About these data: all values are estimated by a machine-learned model of the named method and are neither calculated nor measured. Some random noise has been added.

System: the 1NN complex of the Cd-on-Si substitution with the Sc_i defect in 4H-SiC; functional: ML-estimated HSE06; binding energy (neutral pair relative to its separate neutral parts, positive if bound): 4.37 eV.
Estimated defect binding energy (pair and separate parts all uncharged, positive means bound) for the nearest-neighbour configuration of Fe at an interstitial site and S substituting for Se in ZnSe (ML-estimated HSE06): 0.7 eV.
System: the 1NN complex of Re occupying one Ge site with the Sb_Ge substitutional defect in SiGe; functional: ML-estimated HSE06; neutral-state binding energy: 2.1 eV.
The defect binding energy (pair and separate parts all uncharged, positive means bound) that ML-estimated HSE06 assigns to interstitial Cl adjacent to the B interstitial in In0.5Ga0.5As, with In and Ga in alternate (001) planes (the real alloy is mostly random) is 1.42 eV.
Next is Si with C at a site normally held by Si sitting right next to interstitial Hf, where ML-estimated HSE06 puts the binding energy (drop in energy from two distant neutral defects to one neutral pair) at about 0.50 eV.
With ML-estimated r2SCAN+rVV10, the work of adhesion (energy per area to part the interface into relaxed surfaces, leaving the impurity where the energy is lower) for an overlayer of In(101) on rock salt-type HfC(110) with 10.8 atoms/nm² of S at the buried interface (remark: this method has passed no lab check, and failed one on pairs that react) is 1.0 J/m².
Evaluating the segregation energy (dopant energy at the best interface site minus that inside the semiconductor) for a single Na interstitial in the interfacial region of Sr5Ge3/Si(110) (remark: an idealized interface) with ML-estimated r2SCAN gives about -1.3 eV.
The predicted interfacial work of separation (both surfaces relaxed, impurity retained by the one that binds it more strongly) for a layer of Al3Sc(111) on a substrate of rock salt-type ZrC(001) with 10.5 atoms/nm² of B sandwiched between them (remark: not checked against measurements), using ML-estimated r2SCAN, is about 2.6 J/m².
Based on ML-estimated r2SCAN, the minimum segregation energy (interface minus semiconductor interior, at the most favourable site) for one B atom in place of a host Si atom placed at the Au2Ga (relaxed from COD 1510410)-on-Si(110) interface (remark: an idealized interface) is estimated at -0.3 eV.
For the Cu(111)/Ga2O3(010) (β-gallia structure) junction incorporating B at a dose of 3.6e14 cm^-2 (remark: this method failed a lab check: a work of adhesion's change between two substrates), the relaxed film-substrate work of separation at the ML-estimated r2SCAN+rVV10 level of theory is 2.0 J/m².
For reference, the ML-estimated r2SCAN bulk-to-interface segregation energy for Al on Si(111) with a single Pd interstitial at the interface (remark: an idealized interface) is -2.95 eV.
Density functional theory with ML-estimated HSE06 puts the binding energy (separated minus paired, all defects neutral) for the Zn interstitial paired with In at a site normally held by Si at nearest-neighbour distance in SiGe (F-43m) at about 1.6 eV.
The pairing energy (isolated neutral defects minus neutral pair, positive if bound) obtained with ML-estimated HSE06 for a pair of adjacent defects in SiGe (F-43m) comprising one W atom in an interstitial position and an interstitial W atom is 0.8 eV.
For the relaxed interfacial work of separation for Y2SiO5(-111) (X2 oxyorthosilicate structure) covered first with 4.0 Cr atoms per square nanometre and then with Ni(001) (remark: this method failed a lab check: a work of adhesion's change between two substrates), the ML-estimated r2SCAN+rVV10 value is about 1.3 J/m2.
For the defect-pair binding energy for one vanadium atom in place of a host Ge atom and Ni occupying one Si site on neighbouring sites in SiGe, ordered as zinc blende (the real alloy is random) (remark: all defects neutral), the ML-estimated HSE06 value is 2.01 eV.
Evaluating the neutral-pair binding energy (positive when the pair is more stable than its separate neutral parts) for an extra Zr atom between lattice sites adjacent to P at a site normally held by O in SiO2 (P3221) with ML-estimated HSE06 gives 5.0 eV.
ML-estimated HSE06 | B substituting for Ge paired with a single Cr interstitial at nearest-neighbour distance in rutile GeO2 | binding energy (cost of moving the two defects far apart, all species neutral) | 5.58 eV
